Machine-learning estimates, not calculations

surrogate r²SCAN+rVV10 predicts that P4/nmm lanthanum fluorosulfide (001) with a Cmcm Pd3Te2(010) overlayer (remark: this method failed a lab check: work of separation) has a work of separation (WoS) of 1.06 J/m².
surrogate r²SCAN+rVV10 predicts that P42/mnm MgSb2O6(101) on I-42d CuInS2(101) has a work of separation (WoS) of 0.81 J/m².
surrogate r²SCAN+rVV10 predicts that CuPd(110)/calcium stannate (001) (orthorhombic perovskite type) (remark: this method failed a lab check: a work of adhesion's change between two substrates) has an interfacial cleavage energy of 1.5 J/m².
surrogate r²SCAN+rVV10 predicts that iron(110)/lanthanum indate (001) (orthorhombic perovskite type) (remark: this method failed a lab check: a work of adhesion's change between two substrates) has an interfacial cleavage energy of 2.15 J/m².
surrogate r²SCAN+rVV10 gives Fm-3m tantalum nitride (100) with a Pm-3m lanthanum tristannide (100) overlayer a work of separation (WoS) of 1.52 J/m².
surrogate r²SCAN+rVV10 predicts that AgMg(110)/gallium nitride (11−20) (wurtzite type) (remark: this method failed its lab check) has an interfacial cleavage energy of 1.72 J/m².
surrogate r²SCAN+rVV10 predicts that F-43m zinc sulfide (111)A with a P6/mmm LaCu2(0001) overlayer (remark: this method failed a lab check: work of separation) has a work of separation (WoS) of 1.52 J/m².
surrogate r²SCAN+rVV10 predicts that Fm-3m barium fluoride (110) with a P4/mmm FeNi(101) overlayer (remark: this method failed a lab check: work of separation) has a work of separation (WoS) of 0.65 J/m².